{"formula": "NdSeCl", "sg": "No. 129", "xc": "ML-r²SCAN shifted to the HSE06 gap with spin–orbit coupling", "direct absorption at 589 nm [per μm]": 1}
{"formula": "Mg2Mn27Be4O39", "sg": "No. 160", "xc": "ML-r²SCAN+U", "estimated gap slope with log volume [eV]": 1.5}
{"formula": "AgMg2AlS4", "sg": "No. 1", "xc": "ML-r²SCAN", "Young's modulus [GPa]": 56}
{"formula": "K2Th2Se5", "sg": "No. 63", "xc": "ML-r²SCAN+rVV10 shifted to the HSE06 gap", "birefringence at 589 nm": 0.25}
{"formula": "Sc2PdSb2", "sg": "P63mc", "xc": "ML-r²SCAN+rVV10", "formation energy with spin-orbit coupling [eV/atom]": -1.0}
{"formula": "Si1−xGex (x = 0.875)/Si1−xGex (x = 0.65625) heterostructure, coherently strained to (001)-oriented Ge", "xc": "ML-HSE06 with spin–orbit coupling", "estimated first layer's gap [eV]": 0.8}
{"formula": "Sr6PtTi5O18", "sg": "No. 12", "xc": "ML-r²SCAN", "r2SCAN gap without the coupling [eV]": 1.7}
{"formula": "C2H6S2", "sg": "No. 43", "xc": "ML-HSE06", "estimated least direct gap [eV]": 4.8}
{"formula": "Sr2HfOsO6", "sg": "No. 14", "xc": "ML-r²SCAN shifted to the HSE06 gap", "birefringence at long wavelengths": 0.12}
{"formula": "LaIr2As2", "sg": "No. 139", "case": "(001) slab", "xc": "ML-r²SCAN", "tensile surface stress averaged over directions [N/m]": 1.0}
{"formula": "CaVSi2N7", "sg": "No. 5", "xc": "ML-r²SCAN+U", "volume [Å³ per atom]": 11}
{"formula": "Lu2Sc4WN8", "sg": "No. 19", "xc": "ML-r²SCAN", "net magnetic moment [μB per atom]": 0.00}